Machine-learning estimates, not calculations

| Compound | Functional | Ideal work of separation [J/m2] |
|---|---|---|
| Pm-3m YZn(100) on P63/mmc Be(10-10) | ML-r2SCAN+rVV10 | 3.37 |
| I41/amd ScPO4(100) on R-3m YOF(0001) | ML-r2SCAN+rVV10 | 0.61 |